According to ML-r2SCAN, the (011) surface of RaSrAl4O8 in Imm2 (from the bulk band edges) has an ionization potential of 6.19 eV.
At the ML-r2SCAN+rVV10 level, the (100) surface of YInS3 in Ama2 (from the bulk band edges) shows an ionization potential of 6.40 eV.